Surrogate-model predictions

{"formula": "monoclinic HfO2", "case": "substitutional lutetium on the hafnium site complexed with substitutional iron on the hafnium site", "xc": "surrogate DFT-HSE06", "pair binding energy (Fe_Hf′ + Lu_Hf′ -> (Fe_Hf-Lu_Hf)′′, energy cost of separating the pair) [eV]": -0.14}
{"formula": "Ga2O3", "sg": "C2/m, no. 12", "case": "interstitial chromium diffusion, β-phase, charge state +1", "xc": "surrogate DFT-r2SCAN", "migration barrier [eV]": 0.34}
{"formula": "diamond cubic Si", "sg": "Fd-3m", "case": "Te on Si's site next to interstitial Na", "xc": "ML-estimated DFT-HSE06", "pair binding energy (neutral pair from neutral constituents, energy cost of separating the pair) [eV]": 0.41}
{"formula": "hexagonal La2O3", "sg": "P-3m1", "case": "Ag on La's site next to Lu on La's site", "xc": "ML-DFT-HSE06", "pair binding energy (Ag_La^{×} + Lu_La^{•} -> (Ag_La-Lu_La)^{•}, energy cost of separating the pair) [eV]": 0.55}